Output of a DFT surrogate for possibly hypothetical materials:

Calculations on Sr2MgTeO6 [P-1] with ML-HSE06 hybrid DFT yield a predicted band gap of 4.69 eV. With ML-r2SCAN meta-GGA, we obtain for Ag2BeSiO4 [I-4] (at 300 K) an isotopically pure lattice thermal conductivity of 2.40 W/(m K).